Machine-learning estimates for known or invented materials (not simulated directly).

NbB₂/AlGaN₂(000-1) interface by ML-r2SCAN meta-GGA -> interfacial energy γ 0.1 J m-2
ScPd₂Ga/InGaP₂(110) interface by ML-r2SCAN meta-GGA -> interfacial energy γ 0.4 J m-2
Hf/O-terminated diamond(001) interface by ML-r2SCAN meta-GGA -> interfacial energy γ -6.2 J m-2
NbRh/BAs(001) interface by ML-r2SCAN meta-GGA -> interfacial energy γ 0.8 J m-2
Ti3Pd5 on AlP(001) by ML-r2SCAN meta-GGA -> interfacial energy γ 0.5 J m-2
Zr₂Pd/InAlAs₂(001) interface by ML-r2SCAN meta-GGA -> interfacial energy γ -0.2 J m-2
Ca₅Si₃/AlGaAs₂(110) interface by ML-r2SCAN meta-GGA -> interfacial energy γ -0.6 J m-2
NbRh/AlGaN₂(0001) interface by ML-r2SCAN meta-GGA -> interfacial energy γ 0.7 J m-2
PdCoO₂/GaP(001) interface by ML-r2SCAN meta-GGA -> interfacial energy γ -1.7 J m-2
CaSn₃/β-Ga₂O₃(100) interface by ML-r2SCAN meta-GGA -> interfacial energy γ -1.7 J m-2
RuZn₃/GaAs(110) interface by ML-r2SCAN meta-GGA -> interfacial energy γ 1.0 J m-2
Pd₂Ge/CdZnTe₂(001) interface by ML-r2SCAN meta-GGA -> interfacial energy γ 0.9 J m-2